| Crystal | Space group | Theory | Formation energy [eV per atom] |
|---|---|---|---|
| Ag1 F14 Fe4 | P2₁/c | ML-r2SCAN+U | -2.40 |
| Ba3Mg9La4I6Br6 | C2 | ML-DFT-HSE06 | -1.17 |
| Ba5Zn2Ni2Ir | P21/m | ML-r2SCAN+rVV10 | -0.13 |
| Ga4 Pt2 Sc5 | Pbam | ML-DFT-r2SCAN | -0.92 |
| Ca6 N22 Sc3 Ta9 | Cmm2 | ML-DFT-r2SCAN | -1.52 |
| C₁₃H₉CuBr₃O₃S₂ | P1̄ | ML-r2SCAN+rVV10 | -0.15 |
| Ba2CuInS4 | C2/m | ML-r2SCAN+rVV10 | -1.52 |
| Ni2CrSe4 | C2/m | ML-vdW-DF-cx | -0.35 |